Output of a DFT surrogate (not calculations)

[ML-HSE06 hybrid DFT] amorphous As21Ge22Se57 (remark: a learned potential made the glass): predicted gap without tail states = 2.14 eV
[ML-r2SCAN meta-GGA] Ta-Al-Si-O glass (cation ratio Ta:Al:Si = 55:38:7) (remark: a learned potential made the glass): predicted gap with tail states = 3.73 eV
[ML-r2SCAN meta-GGA] Si₁₈.₁Al₁₁.₆Y₇.₆Ti₂.₈O₃₈.₃N₂₁.₆ glass (remark: a learned potential made the glass): predicted gap with tail states = 2.53 eV
[ML-r2SCAN+D3] germanium-tellurium glass (53 at.% Ge and 47 at.% Te) (remark: a learned potential made the glass): predicted gap without tail states = 0.98 eV
[ML-r2SCAN+D3] titanium-germanium-arsenic-sulfur glass (10 at.% Ti, 26 at.% Ge, 20 at.% As and 44 at.% S) (remark: a learned potential made the glass): predicted gap without tail states = 1.54 eV
[ML-r2SCAN meta-GGA] Si-La-O glass (cation ratio Si:La = 57:43) (remark: a learned potential made the glass): predicted gap with tail states = 4.57 eV
[ML-HSE06 hybrid DFT] germanium-tellurium-selenium glass (30 at.% Ge, 31 at.% Te and 39 at.% Se) (remark: a learned potential made the glass): predicted gap without tail states = 1.67 eV
[ML-r2SCAN+D3] silicon-antimony-sulfur glass (11 at.% Si, 6 at.% Sb and 83 at.% S) (remark: a learned potential made the glass): predicted gap without tail states = 2.22 eV
[ML-r2SCAN meta-GGA] Ga₃₀Ta₆.₂Al₂.₃O₅₆.₆N₄.₉ glass (remark: a learned potential made the glass): predicted gap with tail states = 3.17 eV
[ML-r2SCAN meta-GGA] amorphous Si61Sc32Sr7 oxynitride with 14% N (remark: a learned potential made the glass): predicted gap with tail states = 3.56 eV
[ML-r2SCAN+D3] tellurium-sulfur glass (79 at.% Te and 21 at.% S) (remark: a learned potential made the glass): predicted gap without tail states = 0.89 eV
[ML-HSE06 hybrid DFT] Al-Ta-Si-Sr-O glass (cation ratio Al:Ta:Si:Sr = 44:42:8:6) (remark: a learned potential made the glass): predicted gap with tail states = 4.96 eV
[ML-HSE06 hybrid DFT] amorphous As79Mg21 oxide (remark: a learned potential made the glass): predicted gap with tail states = 4.36 eV
[ML-r2SCAN meta-GGA] amorphous Mg54Si37Al5Ti4 oxide (remark: a learned potential made the glass): predicted gap with tail states = 3.66 eV
[ML-r2SCAN meta-GGA] Si₂₁.₃Al₉.₅Y₇.₂O₅₀.₁N₁₁.₈ glass (remark: a learned potential made the glass): predicted gap with tail states = 3.77 eV
[ML-HSE06 hybrid DFT] germanium-antimony-selenium glass (38 at.% Ge, 12 at.% Sb and 50 at.% Se) (remark: a learned potential made the glass): predicted gap without tail states = 1.73 eV
[ML-r2SCAN+D3] amorphous Ge52As4Te44 (remark: a learned potential made the glass): predicted gap without tail states = 1.00 eV
[ML-HSE06 hybrid DFT] gallium-arsenic-antimony-tellurium glass (6 at.% Ga, 20 at.% As, 25 at.% Sb and 49 at.% Te) (remark: a learned potential made the glass): predicted gap without tail states = 1.29 eV
[ML-r2SCAN meta-GGA] Ge-Al-Ti-O glass (cation ratio Ge:Al:Ti = 56:30:14) (remark: a learned potential made the glass): predicted gap with tail states = 3.37 eV
[ML-r2SCAN meta-GGA] Si-Ta-Mg-O glass (cation ratio Si:Ta:Mg = 59:35:6) (remark: a learned potential made the glass): predicted gap with tail states = 3.87 eV
[ML-r2SCAN+D3] gallium-germanium-selenium-sulfur glass (8 at.% Ga, 14 at.% Ge, 47 at.% Se and 31 at.% S) (remark: a learned potential made the glass): predicted gap without tail states = 1.69 eV
[ML-r2SCAN meta-GGA] Ti-Si-Sc-O glass (cation ratio Ti:Si:Sc = 51:25:24) (remark: a learned potential made the glass): predicted gap with tail states = 3.06 eV
[ML-HSE06 hybrid DFT] Si₃₆.₂Sr₁.₉O₃₇.₁N₂₄.₈ glass (remark: a learned potential made the glass): predicted gap with tail states = 4.38 eV
[ML-HSE06 hybrid DFT] La-Sc-Si-O glass (cation ratio La:Sc:Si = 51:28:21) (remark: a learned potential made the glass): predicted gap with tail states = 5.29 eV
[ML-r2SCAN+D3] germanium-antimony-tellurium-selenium glass (15 at.% Ge, 5 at.% Sb, 74 at.% Te and 6 at.% Se) (remark: a learned potential made the glass): predicted gap without tail states = 0.95 eV
[ML-r2SCAN+D3] gallium-germanium-tellurium-selenium-sulfur glass (14 at.% Ga, 5 at.% Ge, 61 at.% Te, 11 at.% Se and 9 at.% S) (remark: a learned potential made the glass): predicted gap without tail states = 1.01 eV
[ML-HSE06 hybrid DFT] aluminum-antimony-tellurium-selenium glass (10 at.% Al, 15 at.% Sb, 48 at.% Te and 27 at.% Se) (remark: a learned potential made the glass): predicted gap without tail states = 1.38 eV
[ML-r2SCAN+D3] germanium-silicon-arsenic-selenium glass (10 at.% Ge, 17 at.% Si, 8 at.% As and 65 at.% Se) (remark: a learned potential made the glass): predicted gap without tail states = 1.97 eV
[ML-HSE06 hybrid DFT] Si-Al-Ta-O glass (cation ratio Si:Al:Ta = 63:26:11) (remark: a learned potential made the glass): predicted gap with tail states = 5.19 eV
[ML-r2SCAN+D3] amorphous Ge14Si11Te30Se45 (remark: a learned potential made the glass): predicted gap without tail states = 1.38 eV
[ML-HSE06 hybrid DFT] amorphous As63La37 oxynitride with 23% N (remark: a learned potential made the glass): predicted gap with tail states = 3.77 eV
[ML-HSE06 hybrid DFT] Al-Mg-Si-O glass (cation ratio Al:Mg:Si = 49:31:20) (remark: a learned potential made the glass): predicted gap with tail states = 5.13 eV